Estimated by a model fitted to DFT

wurtzite zinc monoxide in P6₃mc, pair made of Cu substituting for Zn and a vanadium interstitial
functional: ML-HSE
association energy (> 0 is attractive) for neutral pair from neutral constituents: 1.08 eV

alpha-quartz SiO2 in P3221, V_Si-Fe_i complex
functional: ML-predicted HSE06
energy gain upon v_Si(-1) + Fe_i(+1) → v_Si–Fe_i(0): 5.6 eV

zinc-blende GaAs, Re_Ga substitutional defect in the first coordination shell of Te at a site normally held by As
functional: surrogate HSE06
pair binding energy at total charge +1: 0.3 eV

rutile SnO2, P_O-Fe_i complex
functional: surrogate HSE06
complex binding energy, P_O(-1) + Fe_i(+1) → P_O–Fe_i(0): 1.07 eV